Calculated results with some random noise added

1. cubic Y2O3 (space group Ia-3), Zr_Y-H_i pair: approximate HSE06 charge transition level (0/-1) below the conduction band minimum 0.39 eV
2. bixbyite Sc2O3, Si on Sc's site next to a vacancy of O: approximate HSE06 distance of the +3/+2 level below the conduction band 1.48 eV
3. anatase TiO2 (space group I41/amd), substitutional Nb on the Ti sublattice paired with a vacancy on the O site: approximate HSE06 (remark: at or just beyond a band edge in HSE06) +3/+2 thermodynamic level below the CBM -0.17 eV
4. α-quartz SiO2, O_i-O_i complex: approximate HSE06 ε(-1/-2) measured down from the conduction band edge 2.24 eV
5. fluorite CaF2, La on Ca's site: approximate HSE06 (remark: the host may rearrange around La_Ca(-1); the host may rearrange around La_Ca(-2); some electrons of La_Ca(-2) may be the host's own; a lower state of La_Ca(-2) may be missing) charge transition level (-1/-2) below the conduction band minimum -0.12 eV
6. wurtzite AlN, single Si atom replacing Al paired with a single Si atom replacing Al at nearest-neighbour distance: approximate HSE06 (remark: at or just beyond a band edge in HSE06) 0/-2 thermodynamic level below the CBM -0.13 eV
7. HfZrO4 (space group Pc), nearest-neighbour configuration of Al substituting for Hf and one Y atom in place of a host Zr atom, an ordered alloy: approximate HSE06 (remark: the host may rearrange around Al_Hf–Y_Zr(0)) depth of the 0/-2 level below the CBM 4.64 eV
8. β-Ga2O3, Zr_Ga-V_O complex: approximate HSE06 (remark: Zr_Ga–v_O(+3) has rearranged away from the named sites) E_C − ε(+3/+1) 1.74 eV
9. 4H-SiC, Ge substituting for Si next to a V_Si vacancy: approximate HSE06 (remark: Ge_Si–v_Si can rearrange into a lower defect) energy of the -2/-3 transition below the conduction band bottom -0.03 eV
10. wurtzite GaN, Sn_Ga-V_Ga pair: approximate HSE06 +1/0 level below the conduction band minimum 2.43 eV
11. baddeleyite-type HfO2, interstitial hydrogen beside a tungsten atom occupying a hafnium site: approximate HSE06 depth of the +3/+2 level below the CBM 3.48 eV
12. BN (space group F-43m), C on B's site next to a vacancy of N: approximate HSE06 (remark: C_B–v_N can rearrange into a lower defect) distance of the +2/+1 level below the conduction band 3.34 eV